Ga0.19Ge0.11Sb0.15Se0.55 glass | ML-r2SCAN+D3 (remark: a learned potential made the glass) | E_form: -0.35 eV/atom
amorphous Si74Ti26 oxynitride with 20% N | ML-r²SCAN (remark: a learned potential made the glass) | E_form: -2.50 eV/atom
Si0.13Se0.72S0.15 glass | ML-r2SCAN+D3 (remark: a learned potential made the glass) | E_form: -0.11 eV/atom
Si0.29Sb0.18Te0.29Se0.24 glass | ML-r2SCAN+D3 (remark: a learned potential made the glass) | E_form: -0.09 eV/atom